Estimates, from a fitted model

Students should remember that BaSr0.03Ca0.97MgSb2 [Cmc21] has an ML-estimated coefficient of thermal conductivity of 0.13 W/(m K).